BaFeZn3 (P4/nmm) by ML-DFT-r2SCAN → ε2^inter(2 eV) 16.4
La2Pd4HfAs3 (P-4m2) by ML-DFT-r2SCAN → ε2^inter(2 eV) 15.2
YZnRh (Pnma) by ML-DFT-r2SCAN → ε2^inter(2 eV) 20.8
Nb4Ru5S (P4/mmm) by ML-DFT-r2SCAN → ε2^inter(2 eV) 29.8
Sr3La3MgTe8 (Cmm2) by ML-r2SCAN+rVV10 → ε2^inter(2 eV) 0.84
Ac2Ni2Sn (P4/mbm) by ML-DFT-r2SCAN → ε2^inter(2 eV) 20.0
ScFe2As2 (I4/mmm) by ML-DFT-r2SCAN → ε2^inter(2 eV) 16.4
Li2InGa2Ge3B2 (P3m1) by ML-DFT-r2SCAN → ε2^inter(2 eV) 15.7
Mg18Sc3Ti2Nb9N25 (R-3m) by ML-DFT-r2SCAN → ε2^inter(2 eV) 4.75
Sc2AgAu2Fe3 (P-4m2) by ML-DFT-r2SCAN → ε2^inter(2 eV) 14.8
Ni13Si3 (Im-3m) by ML-DFT-r2SCAN → ε2^inter(2 eV) 22.5
TiGaNi4Te6 (Pmmm) by ML-r2SCAN+rVV10 → ε2^inter(2 eV) 14.5